Estimates from a network trained on simulations for possibly hypothetical materials (not simulated directly).

Crystal; Symmetry; Theory; Remark; Result
K₁₀AlO₅ (potassium aluminum oxide); Pnnm; ML-DFT-HSE06; -; estimated band gap 0.00 eV
junction between β-(Al₀.₃₇₅Ga₀.₆₂₅)₂O₃ and β-AlIn₀.₅Ga₀.₅O₃ on β-Ga₂O₃(010); -; an ML model of a dielectric-dependent hybrid + SOC; this method failed a lab check; hole barrier from the first layer into the second 0.07 eV